Estimated by a model fitted to DFT

According to ML-predicted r2SCAN+rVV10, the RuGa2(010) [Fddd]/CsICl2(01-12) [R-3m] interface has a work of separation of 1.2 J/m2.